According to ML-HSE06, the (130) face of AlTlMgO4 (Cmcm) (from the bulk band edges) has a VBM depth below vacuum of 7.14 eV.
According to ML-r2SCAN, the (001) face of L-Ta3LiO8 (from the bulk band edges) has a VBM depth below vacuum of 9.42 eV.
At the ML-HSE06 level, the (101) face of tetragonal NbGdO4 (from the bulk band edges) shows a VBM depth below vacuum of 6.49 eV.
At the ML-r2SCAN+rVV10 level, the (001) surface of As4Se3O3 (P21/m) (from the bulk band edges) shows a VBM depth below vacuum of 5.59 eV.
At the ML-r2SCAN level, the (100) face of YGe5N6 (Ima2) (from the bulk band edges) shows a VBM depth below vacuum of 5.10 eV.
At the ML-r2SCAN+rVV10 level, the (110) face of Al2SiS (I-42d) (from the bulk band edges) shows a VBM depth below vacuum of 5.44 eV.
According to ML-HSE06, the (311) face of Ra3As4 (Ama2) (from the bulk band edges) has a VBM depth below vacuum of 3.35 eV.
According to ML-r2SCAN+U, the (100) face of ZrGdO5P (P-1) (from the bulk band edges) has a VBM depth below vacuum of 4.99 eV.
At the ML-r2SCAN level, the (010) face of Y4N2Te2S (C2/m) (from the bulk band edges) shows a VBM depth below vacuum of 3.87 eV.
According to ML-r2SCAN+rVV10, the (010) face of AgC2Te2O6F6 (P-1) (from the bulk band edges) has a VBM depth below vacuum of 7.58 eV.
According to ML-HSE06, the (001) face of perovskite LuLaO3 (from the bulk band edges) has a VBM depth below vacuum of 6.00 eV.
At the ML-HSE06 level, the (10-2) surface of RhSbO4 (P21/c) (from the bulk band edges) shows a VBM depth below vacuum of 7.52 eV.
According to ML-r2SCAN, the (011) face of ordered Li0.5K1.5O (Ibam) (from the bulk band edges) has a VBM depth below vacuum of 2.04 eV.
At the ML-HSE06 level, the (11-23) face of FrHS2O7 (R-3) (from the bulk band edges) shows a VBM depth below vacuum of 8.80 eV.
At the ML-HSE06 level, the (130) face of GeYCuO3 (Cmcm) (from the bulk band edges) shows a VBM depth below vacuum of 4.93 eV.
According to ML-r2SCAN, the (100) face of InFe2CuS4 (I-4) (from the bulk band edges) has a VBM depth below vacuum of 5.59 eV.
At the ML-r2SCAN level, the (100) face of CaLi4H3NO10 (P-1) (from the bulk band edges) shows a VBM depth below vacuum of 6.37 eV.
According to ML-r2SCAN+U, the (110) face of WNiO4 (Cmcm) (from the bulk band edges) has a VBM depth below vacuum of 9.35 eV.
At the ML-HSE06 level, the (100) face of MgCaSi (Pnma) (from the bulk band edges) shows a VBM depth below vacuum of 2.01 eV.
At the ML-r2SCAN level, the (010) surface of HfSiO4 (Cmmm) (from the bulk band edges) shows a VBM depth below vacuum of 7.61 eV.
According to ML-r2SCAN, the (010) face of CrRbF7 (Pnma) (from the bulk band edges) has a VBM depth below vacuum of 9.15 eV.
According to ML-r2SCAN+rVV10, the (013) face of CdKH3 (Pnma) (from the bulk band edges) has a VBM depth below vacuum of 4.94 eV.
According to ML-HSE06, the (010) face of TaPr2LiO6 (P21/c) (from the bulk band edges) (remark: 4f levels left out) has a VBM depth below vacuum of 7.52 eV.
According to ML-HSE06, the (10-11) face of Ba3Al2O6 (R-3c) (from the bulk band edges) has a VBM depth below vacuum of 4.81 eV.